Output of a DFT surrogate.

ML-r2SCAN run on BaNi6Al6 (Immm, #71) finished: estimated energy gap = 0.00 eV
ML-r²SCAN+rVV10 run on Mg4Se3S (I-42m, #121), V_Mg⁰, Mg-rich finished: defect formation energy = 5.89 eV
ML-r2SCAN run on erbium arsenide/zinc oxide (10-10) interface finished: specific interfacial energy = -1.29 J m-2
ML-r²SCAN+rVV10 run on La2Se3 (lanthanum(III) selenide) (R-3m, #166), La–Se antisite pair, charge: 0 finished: E_f (close antisite pair) = 7.46 eV